| Compound | Symmetry | Theory | Remark | ω_max(Γ) [cm-1] |
|---|---|---|---|---|
| SrAg2GeSeS3 | P1, triclinic | ML-DFT-r2SCAN | without LO-TO splitting | 386 |
| Au4In2S9 | P-3c1, trigonal | ML-r²SCAN+rVV10 | without LO-TO splitting | 366 |
| Na5Ta2Nb3O10F10 | Pc, monoclinic | ML-DFT-r2SCAN | without LO-TO splitting | 963 |
| C13H19NO4S | P21 | ML-r²SCAN+rVV10 | without LO-TO splitting | 3241 |
| HfSi6Te8 | R-3, rhombohedral | ML-r²SCAN+rVV10 | without LO-TO splitting | 403 |
| GaAlSe2 | P4/n, tetragonal | ML-r²SCAN+rVV10 | without LO-TO splitting | 431 |
| TiCoGa | P-62m, hexagonal | ML-DFT-r2SCAN | without LO-TO splitting | 287 |
| AgHo3Ge2O8F2 | C2/c, monoclinic | ML-DFT-r2SCAN | without LO-TO splitting | 831 |
| LuYO2S | Pmma, orthorhombic | ML-DFT-r2SCAN | without LO-TO splitting | 587 |
| Zn12Cd4S15 | C2/m, monoclinic | ML-DFT-r2SCAN | without LO-TO splitting | 354 |
| Mg7FeSi2Sn2O16 | Pmn21, orthorhombic | ML-r²SCAN+U | without LO-TO splitting | 922 |
| RbTlO2 | R-3m, rhombohedral | ML-DFT-r2SCAN | without LO-TO splitting | 422 |
| Bi2Nb3S6 | P63/mcm, hexagonal | ML-DFT-r2SCAN | without LO-TO splitting | 411 |
| Zr4Al6PdPt | I4mm | ML-DFT-r2SCAN | without LO-TO splitting | 379 |
| BaMnSb | P3m1, trigonal | ML-r²SCAN+rVV10 | without LO-TO splitting | 181 |
| KCdB3O6 | P-1 | ML-DFT-r2SCAN | without LO-TO splitting | 1526 |
| Lu6TeO12 | R-3, rhombohedral | ML-DFT-r2SCAN | without LO-TO splitting | 726 |
| TaNbAl2Pt2O12 | C2/m, monoclinic | ML-DFT-r2SCAN | without LO-TO splitting | 846 |
| Ba(PF6)F | P-1, triclinic | ML-DFT-r2SCAN | without LO-TO splitting | 863 |
| AcLa16C4Se7S4 | Pm | ML-r²SCAN+rVV10 | without LO-TO splitting | 369 |
| SrCa2Cl6 | P-31m, trigonal | ML-r²SCAN+rVV10 | without LO-TO splitting | 269 |
| Ba8Te4Se3S | R-3m, rhombohedral | ML-r²SCAN+rVV10 | without LO-TO splitting | 162 |
| In3Ga2F9 | R-3c, rhombohedral | ML-DFT-r2SCAN | without LO-TO splitting | 541 |
| SrSiV2O8 | C2/m | ML-DFT-r2SCAN | without LO-TO splitting | 1023 |